Surrogate-model predictions for real and hypothetical materials:

Fm-3m PbF2(110) deposited on I-42m Cu2WS4(001) / ML-r²SCAN+rVV10 with HSE06 band edges / valence band discontinuity ΔEv (positive if higher in PbF2): -0.71 eV
P63/mmc MoTe2(0001) on P42/mnm SnO2(100), fit 2 / ML-r²SCAN+rVV10 with HSE06 band edges / valence band discontinuity ΔEv (positive if higher in MoTe2): 3.11 eV
R-3m Bi2Se3(0001) on Fddd InOF(011) / ML-r²SCAN+rVV10 with HSE06 band edges / valence band discontinuity ΔEv (positive if higher in Bi2Se3): 1.84 eV
Fd-3m ZnGa2O4(100) deposited on P212121 BaSiO3(001) / ML-r²SCAN+rVV10 with HSE06 band edges / valence band discontinuity ΔEv (positive if higher in ZnGa2O4): -0.61 eV
Pnma CaSc2O4(001) deposited on R-3m NaLuS2(10-14) / ML-r²SCAN+rVV10 with HSE06 band edges / valence band discontinuity ΔEv (positive if higher in CaSc2O4): -1.51 eV
Fm-3m CaTe(100) deposited on Fm-3m Mg2Ge(110) / ML-r²SCAN+rVV10 with HSE06 band edges / valence band discontinuity ΔEv (positive if higher in CaTe): -1.38 eV
P63/mmc GaS(0001) deposited on P4/nmm BiOI(001) / ML-r²SCAN+rVV10 with HSE06 band edges / valence band discontinuity ΔEv (positive if higher in GaS): 0.88 eV
P42/nmc Zn3P2(100) on P42/mnm SiO2(100), fit 2 / ML-r²SCAN+rVV10 with HSE06 band edges / valence band discontinuity ΔEv (positive if higher in Zn3P2): 4.71 eV
Pm-3m Sr3BiN(110) on P2/c InTaO4(110) / ML-r²SCAN+rVV10 with HSE06 band edges / valence band discontinuity ΔEv (positive if higher in Sr3BiN): 4.34 eV
Pnma LaLuO3(100) deposited on I4mm BaSrTi2O6(110) [perovskite (100)] / ML-r²SCAN+rVV10 with HSE06 band edges / valence band discontinuity ΔEv (positive if higher in LaLuO3): 0.02 eV
P3121 Te(10-10) deposited on R-3m GaGeTe(0001) / ML-r²SCAN+rVV10 with HSE06 band edges / valence band discontinuity ΔEv (positive if higher in Te): 0.06 eV
R-3m Bi2Te2Se(0001) deposited on Fm-3m MgO(100) / ML-r²SCAN+rVV10 with HSE06 band edges / valence band discontinuity ΔEv (positive if higher in Bi2Te2Se): 1.15 eV